Surrogate-model predictions for real and hypothetical materials

With ML-r²SCAN, we obtain for the amorphous Al2O3–Zr3Sr interface (remark: a learned potential made the glass; this method failed a lab check) an effective work function of the metal on the dielectric of 3.26 eV.